Machine-learning estimates (not calculations):

Ni-Fe-B metallic glass (35 at.% Fe and 17 at.% B, balance Ni) was studied in ML-r²SCAN (remark: a learned potential made the glass), where its formation energy relative to the pure elements equals -0.02 eV per atom.

Within ML-r2SCAN+rVV10, a-TaTiON (27.1 at.% Ta, 4 at.% Ti, 55.1 at.% O and 13.8 at.% N) (remark: a learned potential made the glass) is found to have a density of 7.77 g/cc.

Within ML-r²SCAN, the (21-30) hexagonal Ta₃Pb surface (#194) is found to have a surface energy γ of 1.44 J m-2.

Within ML-r2SCAN+rVV10 with HSE06 band edges, the orthorhombic Zn₂SnO₄(010) [spinel (110)]/monoclinic Ga₂O₃(100) heterointerface is found to have a valence band step from the substrate to the film of 1.02 eV.

The (101) surface of TbCu2Ga4 (I4/mmm) was studied in ML-r²SCAN, where its vacuum work function equals 4.39 eV.

cubic V₃Si(110)/trigonal La₂O₂S(01-11) was studied in ML-r2SCAN+rVV10 with HSE06 band edges (remark: this method failed a lab check), where its n-type Schottky barrier height equals 0.77 eV.

Ba3Sr5Mo8O24 (P222) was studied in ML-r2SCAN+U, where its ε(0) equals 28.4.

Within ML-r2SCAN+rVV10 with HSE06 band edges, Mg_Ga in monoclinic Ba₃Sr₃Ga₂Sb₆ (#4) (remark: further charges may be stable) is found to have a trap level Et − Ev (0/-) of 0.01 eV.